Estimates, from a fitted model

# ML-estimated fundamental band gap [electron volts]; ML-estimated characteristic Debye temperature [kelvin]; ML-estimated static dielectric constant
NaZn0.9Cd0.1As, 1.1, 264, 17.2
Cs2SnP1.75Pt0.25Se6, 1.7, 137, 11.7
Ce(AlS2)3, 2.4, 335, 12.0
Cs2Ge3Sb2S10, 2.5, 191, 15.1
tristrontium diantimonide, 1.2, 198, 17.2
Tl5Cu3I2Cl6, 2.4, 134, 14.3
Hg2AgTe4Al, 0.70, 153, 16.2
Li0.85Hf0.15B3, 1.4, 849, 13.5
AgCd2InSe4, 1.1, 176, 9.9
Tm2Ge2S7, 2.6, 267, 10.8
Ru0.9Nb0.1MnO3, 0.78, 465, 22.2
Rb3SnHF8, 7.5, 221, 6.0
CsGdSe2 [#166], 3.1, 195, 11.8
GaTlO2, 3.2, 242, 19.8
KPt2Cl3, 1.7, 141, 6.6
Sn0.2Sr0.8Sb2Te4, 0.40, 170, 117